Estimates from a network trained on simulations for possibly hypothetical materials:

We ran ML-r²SCAN, quasi-harmonic to first order on Mg₁₃Al₃Cr₆Ir₁₄ (Imma, #74) and found that its r²SCAN orientation-averaged coefficient of linear thermal expansion at room temperature is 8.9 ×10⁻⁶ K⁻¹. We ran ML-r²SCAN+rVV10 with HSE06 band edges on P4/mmm CoPt(100) on P42/ncm AuI(001) (remark: this method failed a lab check) and found that its barrier height ΦBn is 1.49 eV. When GaSiSe (P6₃mc, #186) is calculated with ML-DFT (r2SCAN), the formation enthalpy is -0.45 eV atom⁻¹. We ran ML-DFT (r2SCAN) on Ag₂AuTe₂ (C2/m, #12) and found that its G-modulus is 11.8 GPa. When R3m MoS2(0001) on P42/mnm MnF2(110) is calculated with ML-r²SCAN+rVV10 with HSE06 band edges, the valence band offset of MoS₂ with respect to MnF₂ is 1.62 eV. We ran ML-r²SCAN+D3 on a-S₀.₅Ge₀.₃₁Sc₀.₁Ga₀.₀₉ (remark: a learned potential made the glass) and found that its E_form is -0.52 eV atom⁻¹. We ran ML-hybrid DFT (HSE06) on interstitial S in NaLa3NbS3N3 (P21) (remark: further charges may be stable) and found that its (0/-1) charge transition level above the VBM is 1.93 eV. When the ZnRh₂Se₄ (1 1 1) surface (Fd3̄m, #227) is calculated with ML-r²SCAN+rVV10, the ionization potential is 4.86 eV.